Estimated by a model fitted to DFT

compound & functional & remark & work of separation [J/m^2] \\
\hline
CsHgF3(110) covered by α-W(110) & estimated r2SCAN+rVV10 & this method failed a lab check: work of separation & 2.64 \\
Zn(0001) deposited on SiO2(110) (rutile type) & estimated r2SCAN+rVV10 & this method failed a lab check: a work of adhesion's change between two substrates & 0.54 \\
I4/mcm TiSb2(110) on Fm-3m Ag(110) & estimated r2SCAN+rVV10 & - & 1.74 \\
Nb2AlC(0001) covered by HoMg(110) & estimated r2SCAN+rVV10 & - & 3.18 \\